crystal  space group  theory  cohesive energy of the solid [eV per atom]
Y2CuSe4O12  P2221  ML-r2SCAN  4.7
VSc3I4  P21/m  ML-r2SCAN+rVV10  3.9
GaBaGe  P-6m2  ML-r2SCAN+rVV10  3.8
Ti4NbFe3Si3Sn2  R-3  ML-r2SCAN  5.0
CsI2Cl5  P-1  ML-r2SCAN+rVV10  2.2
RhPtLiO4  P21/m  ML-r2SCAN  4.5
Mo3Al3B8  Pmm2  ML-r2SCAN  5.9
Al7Ti22Ge2N39  C2/m  ML-r2SCAN  6.2
In4Ca6Si3Ge3O24  C2  ML-r2SCAN  5.5
Fe3PdGe4  C2/m  ML-r2SCAN  4.2
Al7PdSr2  P-4m2  ML-r2SCAN  3.6
RuPd2Si  P21/c  ML-r2SCAN  5.2